Within ML-r2SCAN with HSE06 band edges, the 6H-SiC(0001)/PdGa5 interface (remark: this method failed a lab check) is found to have an electron barrier of 1.21 eV.
the InPS4(100)/BaSnO3(110) heterojunction, fit 3 was studied in ML-r2SCAN+rVV10 with HSE06 band edges, where its valence offset (film less substrate) equals 1.19 eV.
amorphous Co58Ga31Zr11 oxide was studied in ML-r2SCAN with HSE06's shift (remark: a learned potential made the glass; this method failed a lab check), where its estimated Tauc gap equals 3.94 eV.
monoclinic O1 Sc2 Se2 (space group #14) was studied in ML-r2SCAN meta-GGA, where its bulk modulus equals 90 GPa.
Within ML-r2SCAN meta-GGA, cubic Fe1 P6 Pt1 (space group #201) is found to have a mean lattice thermal conductivity with one isotope of each element at 300 K by the Boltzmann equation in r2SCAN of 30.3 W/(m K).
Ra3PaTa5O18 (space group P321) was studied in ML-r2SCAN meta-GGA, where its static dielectric constant equals 20.4.
cubic As1 Co1 Li1 (space group #216) was studied in ML-r2SCAN meta-GGA, where its phonon-limited resistivity at 300 K equals 21.7 μΩ cm.
tetragonal Rh7 Sn6 Y4 (space group #139) was studied in ML-r2SCAN meta-GGA, where its estimated band gap equals 0.00 eV.
Within ML-r2SCAN meta-GGA, tetragonal As2 La1 Pd4 (space group #136) is found to have an estimated band gap of 0.00 eV.
the Zn0.4375Cd0.5625Se/In0.75Al0.25As heterojunction grown on InP(110) was studied in ML-HSE06 + SOC (remark: this method failed a lab check), where its electron barrier from the first layer into the second equals 0.07 eV.
Within ML-r2SCAN meta-GGA, rhombohedral Mg1 Pt4 Sc3(11-20) (space group #166) is found to have an adsorption energy of Cl by r2SCAN of -2.29 eV.
the interface between Pb3Ru and amorphous HfSiO4, with 7 O/nm² at the interface was studied in ML-r2SCAN meta-GGA (remark: a learned potential made the glass; this method failed a lab check), where its effective work function equals 4.79 eV.
Within ML-r2SCAN meta-GGA, tetragonal Cl2 O3 Si1 Sr2 (space group #87) is found to have an electron effective mass of 0.44 electron masses.
Within ML-r2SCAN meta-GGA, monoclinic B4 Os3 Rh1 Sr1 (space group #3) is found to have a plasma frequency of 2.17 eV.
Within ML-HSE06 hybrid DFT, Cl incorporated on the S sublattice (Cl_S) in monoclinic S2 Si1 (space group #14) (remark: further charges may be stable) is found to have a transition level above valence band (+1/0) of 2.54 eV.
bilayer GeBi2Te4 was studied in ML-r2SCAN+rVV10 (remark: this method failed a lab check), where its work of separation equals 0.314 J/m².
Within ML-r2SCAN meta-GGA, the (100) surface of ThN2P2 (space group P4/nmm) is found to have an adsorption energy of H by r2SCAN of -0.45 eV.
Within ML-r2SCAN meta-GGA, tetragonal Be2 Mn2 Sc1 (space group #139) is found to have an estimated band gap of 0.00 eV.
Within ML-HSE06 + SOC, the In0.625Ga0.375As0.875Sb0.125/InP heterojunction grown on InP(001) (remark: this method failed a lab check) is found to have an electron barrier from the first layer into the second of 0.37 eV.
Within ML-r2SCAN+rVV10 with HSE06 band edges, TaN(100)/monolayer ZrSe2 (remark: this method failed a lab check) is found to have an electron barrier of 0.24 eV.
Sn incorporated on the Ge sublattice (Sn_Ge) in tetragonal Ge1 Mg1 N2 (space group #122) was studied in ML-r2SCAN with HSE06 band edges (remark: further charges may be stable), where its transition level above valence band (+1/0) equals 0.31 eV.
Within ML-r2SCAN meta-GGA, trigonal Pd3 Ti21 V8(10-15) (space group #164) is found to have a work function of 3.71 eV.
cubic Rh3 Sb4 Zr3 (space group #220) was studied in ML-r2SCAN meta-GGA, where its formation energy equals -0.81 eV per atom.
Within ML-HSE06 on a learned potential's paths, vacancy-mediated Ba self-diffusion in cubic Ag1 Ba2 (space group #225) (ion charge: 2, path: the easiest) is found to have a migration barrier of 0.37 eV.